compound	space group	case	theory	remark	result
FrH2Li	R-3m, #166	-	ML-r²SCAN+rVV10	-	effective mass (holes) 1.0 m_e
β-AlGaO3/β-AlInxGa1−xO3 (x = 0.5), strained to β-Al0.25In0.25Ga1.5O3 (−201)	-	-	an ML model of a dielectric-dependent hybrid + SOC	this method failed a lab check	VBM of the first layer relative to the second layer -0.3 eV
N2SrTi	P-4m2, #115	-	ML-r²SCAN	-	estimated band gap Eg 1.4 eV
BaGe2Sn4Y3(100)	C2, #5	-	ML-r²SCAN	-	H adsorption energy (r2SCAN) -0.2 eV
O4PdS(110)	C2/c, #15	from the bulk band edges	ML-r²SCAN	-	VBM depth below vacuum 7.3 eV
CuRbSe4	Pmma, #51	rubidium vacancy (V_Rb)	ML-HSE	further charges may be stable	(0/-) level relative to the valence band maximum 0.1 eV
monolayer Bi2Te3 on Co(10-10)	-	-	ML-r²SCAN+rVV10	-	unrelaxed work of separation W_sep 2.2 J/m2
Ga3GeN4(110)	Pm-3m, #221	-	ML-r²SCAN	-	work function 4.4 eV
GeSiZr3	Cmcm, #63	Si and Zr on each other's sites, charge: 0	ML-r²SCAN	-	ΔE for site exchange of a nearby atom pair 4.4 eV
Mg2N3Nb	R3m, #160	-	ML-r²SCAN	-	E_f -1.1 eV atom⁻¹
Ti2WO7	P21/m	-	ML-HSE	-	electronic dielectric constant 5.2
a-ZnO–SnO2–In2O3–Ga2O3 (47 mol% ZnO, 32.5 mol% SnO2, 12 mol% In2O3, 8.4 mol% Ga2O3)	-	-	ML-r²SCAN+rVV10	a learned potential made the glass	mass density ρm 6.2 g/cm³
AlFeGa2	P4_2/m, #84	-	ML-r²SCAN	-	electronic dielectric constant 21
MoAl gate on a-ZrO2	-	-	ML-r²SCAN	a learned potential made the glass	unrelaxed work of separation 2.3 J/m2
amorphous Hf45Cr28Al27 oxide	-	-	ML-r²SCAN	a learned potential made the glass	total dielectric constant (electronic + ionic) 15
Cs4ErTm3Te12S4	P-1	F on S's site	ML-HSE	further charges may be stable; 4f levels left out	(+/0) level relative to the valence band maximum 0.8 eV
a-Al0.57Si0.3Ti0.13O0.91N0.54	-	-	an ML model of a learned potential	-	ρ_mass 3.0 g/cm³
CoOs2Ag2	P4/mbm	(201) surface	ML-RPBE	-	RPBE adsorption energy of S -1.8 eV
Cd2Cu5Ge2Te10Zn(010)	C2, #5	-	an ML model of the study of adsorption in HSE06 (starting from r²SCAN's structures)	-	Ead of N using HSE06 2.0 eV
P6/mmm NbAu2(10-10)/F-43m GaAs(111)B stack	-	-	ML-r²SCAN+rVV10 with HSE06 band edges	this method failed a lab check	electron barrier height 0.9 eV
CuGaS3Zn	C222, #21	-	ML-r²SCAN	-	bulk modulus K 83 GPa
ScPd3 on top of Si(111), with segregated Ga	-	-	ML-r²SCAN with HSE06 band edges	this method failed a lab check	electron barrier height 0.6 eV
Ca2Ho12O9P3RuV6	P-1, #2	-	ML-r²SCAN	without LO-TO splitting	highest optical phonon frequency at Γ 514 cm^-1
AgBaO3Y	Cmcm, #63	carbon-on-oxygen substitution (C_O)	ML-r²SCAN+rVV10 with HSE06 band edges	further charges may be stable	(0/-) level relative to the valence band maximum 2.4 eV